Surrogate-model predictions

ML-estimated HSE06 hybrid DFT predicts that interstitial Cl next to interstitial vanadium (V, which isn't a vacancy) in 3C-SiC in F-43m (remark: shallow levels aren't counted) has a (+1/0) level relative to the valence band maximum of 1.86 eV.
ML-predicted HSE06 gives a complex of beryllium in place of one hafnium atom and a fluorine interstitial in monoclinic HfO2 (remark: shallow levels aren't counted) a ε(-1/-3) referenced to the valence band edge of 2.35 eV.
ML-HSE06 predicts that the 1NN complex of the Co interstitial with I substituting for O in monoclinic ZrO2 has a pair binding energy (I_O(+1) + Co_i(+1) → I_O–Co_i(+2)) of 0.03 eV.
ML-HSE06 gives a complex of a B atom occupying an In site and C at a P site in zinc-blende InP in F-43m (remark: shallow levels aren't counted) a transition level above valence band (+2/-1) of 0.04 eV.
estimated HSE06 predicts that the Li_Ga-W_In complex in CuAu-type InGaAs2 (an ordered alloy) has a binding energy at E_F = the conduction band's bottom of 0.78 eV.
estimated HSE06 gives W on Al's site next to W on Al's site in wurtzite AlN (remark: shallow levels aren't counted) a transition level above valence band (+2/+1) of 3.09 eV.
ML-estimated HSE06 predicts that a complex of the Ta_Zn substitutional defect and a single La atom replacing Zn at nearest-neighbour separation in wurtzite ZnO in P63mc has a binding energy (positive if they attract) (La_Zn(+1) + Ta_Zn(+2) → La_Zn–Ta_Zn(+3)) of -0.76 eV.
ML-HSE06 predicts that an extra, interstitial manganese atom beside substitutional carbon on the silicon sublattice in hafnon (HfSiO4) (remark: shallow levels aren't counted) has a ε(+4/+3) referenced to the valence band edge of 1.18 eV.
ML-estimated HSE06 predicts that the nearest-neighbour configuration of the Re-on-Ga substitution and the C_N substitutional defect in wurtzite GaN has a binding energy of the complex formed via C_N(-1) + Re_Ga(+2) → C_N–Re_Ga(+1) of 1.74 eV.
ML-HSE06 predicts that the nearest-neighbour configuration of the V_O defect and one Co atom in an interstitial position in HfZrO4 in Pc (an ordered alloy) (remark: shallow levels aren't counted) has a ε(-1/-2) above the valence band maximum of 5.1 eV.
surrogate HSE06 gives the F_O-Se_O pair in low quartz (SiO2) (remark: shallow levels aren't counted) a position of the +2/+1 level above the VBM of 0.56 eV.
ML-predicted HSE06 gives copper on the titanium site paired with substitutional niobium on the titanium sublattice in anatase TiO2 in I41/amd an equilibrium binding energy at mid-gap of 0.33 eV.